Machine-learning estimates, not calculations

According to surrogate r²SCAN+rVV10, tetragonal BaO$_2$(001)/cubic SrS(100) has an interfacial work of separation of 0.41 J m⁻². According to surrogate r²SCAN+rVV10, Im-3m K(111) on Cmcm BaPdS2(010) (remark: this method failed a lab check: work of separation) has an interfacial work of separation of 0.7 J m⁻². At the surrogate r²SCAN+rVV10 level, Cu(001) on top of LaGaO$_3$(120) (remark: this method failed a lab check: a work of adhesion's change between two substrates) shows an interfacial work of separation of 1.19 J m⁻². At the surrogate r²SCAN+rVV10 level, RuAl(110) on top of N-terminated tungsten carbide-structured TaN(10$\bar{1}$2) (remark: this method has passed no lab check, and failed one on pairs that react) shows an interfacial work of separation of 2.79 J m⁻². According to surrogate r²SCAN+rVV10, Ti(0001) on top of MgWO$_4$(010) (remark: this method failed a lab check: a work of adhesion's change between two substrates) has an interfacial work of separation of 3.25 J m⁻². According to surrogate r²SCAN+rVV10, Nb(110) on top of SrSnO$_3$(001) (remark: this method failed a lab check: a work of adhesion's change between two substrates) has an interfacial work of separation of 3.94 J m⁻². At the surrogate r²SCAN+rVV10 level, orthorhombic Cu$_2$GeTe$_3$(010)/cubic BaSnO$_3$(100) (remark: this method failed a lab check: work of separation) shows an interfacial work of separation of 0.59 J m⁻². According to surrogate r²SCAN+rVV10, MoSi2-type TaNi$_2$(112)/trigonal IrGe$_4$(10$\bar{1}$1) has an interfacial work of separation of 4.02 J m⁻².